# Predictions of a model fitted to DFT for materials that may not exist

Calculations on La5Zn5Ga2 (C2/m) with ML-r2SCAN yield an estimated band gap of 0.0 eV.
Calculations on Li2GdHfNb20O32 (P1) with ML-r2SCAN yield an estimated band gap of 0.3 eV.